{"compound": "glassy ZrLaSiOx (Zr:La:Si = 58:29:13)", "method": "ML-r2SCAN+rVV10", "remark": "a learned potential made the glass", "E_form [eV per atom]": -3.63}
{"compound": "glassy PBaTiGeOx (P:Ba:Ti:Ge = 40:32:14:14)", "method": "ML-r2SCAN+rVV10", "remark": "a learned potential made the glass", "E_form [eV per atom]": -2.83}
{"compound": "glassy B–C (21 at.% B and 79 at.% C, mass density 2.338 g cm⁻³)", "method": "ML-r2SCAN+rVV10", "remark": "a learned potential made the glass", "E_form [eV per atom]": 0.51}
{"compound": "glassy Ag–Ge–Te (46 at.% Ag, 15 at.% Ge and 39 at.% Te)", "method": "ML-r2SCAN+rVV10", "remark": "a learned potential made the glass", "E_form [eV per atom]": 0.04}
{"compound": "amorphous Te84Ti13Ta3 oxide", "method": "ML-r2SCAN+rVV10", "remark": "a learned potential made the glass", "E_form [eV per atom]": -1.42}
{"compound": "glassy ZrAlLuZnOx (Zr:Al:Lu:Zn = 50:21:15:14)", "method": "ML-r2SCAN+rVV10", "remark": "a learned potential made the glass", "E_form [eV per atom]": -3.38}
{"compound": "amorphous Ga37Fe26Zn19Zr18 oxide", "method": "ML-r2SCAN+rVV10", "remark": "a learned potential made the glass", "E_form [eV per atom]": -2.32}
{"compound": "glassy Ge–Se (64 at.% Ge and 36 at.% Se)", "method": "ML-r2SCAN+rVV10", "remark": "a learned potential made the glass", "E_form [eV per atom]": -0.01}